Machine-learning estimates, not calculations

wurtzite ZnO (P63mc), interstitial H adjacent to interstitial Li; ML-predicted HSE06; binding energy Eb for H_i[+1] + Li_i[+1] + 2 e⁻ -> (H_i–Li_i)[0] (> 0 is attractive) -0.32 eV
2H-MoS2, Mg at the Mo position adjacent to O at the S position; ML-predicted HSE06; binding energy Eb for Mg_Mo[-1] + O_S[0] -> (Mg_Mo–O_S)[-1] (> 0 is attractive) 0.74 eV
tetragonal SrTiO3 (I4/mcm), La on Sr's site next to Nb on Sr's site; ML-HSE06; binding energy Eb for La_Sr[+1] + Nb_Sr[+3] -> (La_Sr–Nb_Sr)[+4] (> 0 is attractive) -0.11 eV
α-Al2O3 (R-3c), Cl at the O position adjacent to Se at the O position; ML-estimated HSE06; binding energy Eb for Fermi energy at mid-gap (> 0 is attractive) 0.37 eV
zinc-blende GaP (F-43m), C at the Ga position adjacent to Te at the P position; surrogate HSE06; binding energy Eb for Fermi energy at the conduction band edge (> 0 is attractive) 1.38 eV
wurtzite GaN (P63mc), vacancy of N next to interstitial Cu; estimated HSE06; binding energy Eb for Fermi energy at mid-gap (> 0 is attractive) 0.65 eV
rock-salt MgO, F at the O position adjacent to Y at the Mg position; ML-HSE06; binding energy Eb for F_O[+1] + Y_Mg[+1] -> (F_O–Y_Mg)[+2] (> 0 is attractive) -0.57 eV
zinc-blende CdTe, C at the Te position adjacent to F at the Te position; ML-HSE06; binding energy Eb for C_Te[0] + F_Te[+1] -> (C_Te–F_Te)[+1] (> 0 is attractive) 0.42 eV
monoclinic HfO2, Ti at the Hf position adjacent to W at the Hf position; estimated HSE06; binding energy Eb for neutral defects (> 0 is attractive) 0.12 eV
quartz (SiO2) (P3221), Li at the Si position adjacent to P at the Si position; ML-predicted HSE06; binding energy Eb for neutral defects (> 0 is attractive) 6.31 eV
ZrSiO4 (I41/amd), Be at the Si position adjacent to F at the O position; estimated HSE06; binding energy Eb for Fermi energy at the valence band edge (> 0 is attractive) 0.82 eV
tetragonal GeO2, Al at the Ge position adjacent to W at the Ge position; surrogate HSE06; binding energy Eb for Al_Ge[-1] + W_Ge[+2] -> (Al_Ge–W_Ge)[+1] (> 0 is attractive) 0.94 eV
A-La2O3, Fe at the La position adjacent to Zn at the La position; estimated HSE06; binding energy Eb for Fe_La[-3] + Zn_La[-3] -> (Fe_La–Zn_La)[-6] (> 0 is attractive) -0.59 eV
InGaZnO4 (P2/m), B at the Ga position adjacent to interstitial F, an ordered alloy; surrogate HSE06; binding energy Eb for B_Ga[0] + F_i[+1] -> (B_Ga–F_i)[+1] (> 0 is attractive) 0.97 eV
zinc-blende ZnS (F-43m), Sc at the Zn position adjacent to a S vacancy defect; estimated HSE06; binding energy Eb for Sc_Zn[+1] + Vac_S[+2] -> (Sc_Zn–Vac_S)[+3] (> 0 is attractive) -0.91 eV
zinc-blende ZnSe (F-43m), F at the Se position adjacent to Mn at the Zn position; ML-estimated HSE06; binding energy Eb for Fermi energy at the conduction band edge (> 0 is attractive) 0.7 eV
β-Si3N4, Cd at the Si position adjacent to Nb at the Si position; estimated HSE06; binding energy Eb for Cd_Si[-2] + Nb_Si[+1] -> (Cd_Si–Nb_Si)[-1] (> 0 is attractive) 1.53 eV
bixbyite In2O3 (Ia-3), Mo on In's site next to interstitial Cl; surrogate HSE06; binding energy Eb for neutral defects (> 0 is attractive) 0.12 eV
cubic CeO2, Fe at the Ce position adjacent to a Ce vacancy defect; ML-estimated HSE06; binding energy Eb for Fe_Ce[-2] + Vac_Ce[-4] -> (Fe_Ce–Vac_Ce)[-6] (> 0 is attractive) -0.59 eV
cubic diamond (C), vanadium at a substitutional site adjacent to interstitial C; estimated HSE06; binding energy Eb for vanadium_C[+1] + C_i[+1] -> (vanadium_C–C_i)[+2] (> 0 is attractive) 2.06 eV
sinoite (Si2N2O), Cl at the N position adjacent to Sc at the Si position; ML-HSE06; binding energy Eb for Cl_N[-2] + Sc_Si[-1] -> (Cl_N–Sc_Si)[-3] (> 0 is attractive) -0.51 eV
cubic InP (F-43m), Cl at the P position adjacent to S at the P position; estimated HSE06; binding energy Eb for Cl_P[+2] + S_P[+1] -> (Cl_P–S_P)[+3] (> 0 is attractive) -0.51 eV
ordered Hf0.5Zr0.5O2 (Pc), Mn at the Hf position adjacent to W at the Hf position, an ordered alloy; surrogate HSE06; binding energy Eb for Mn_Hf[+3] + W_Hf[+2] -> (Mn_Hf–W_Hf)[+5] (> 0 is attractive) -0.42 eV
monoclinic ZrO2 (P21/c), Ba at the Zr position adjacent to Ca at the Zr position; ML-HSE06; binding energy Eb for neutral defects (> 0 is attractive) 1.46 eV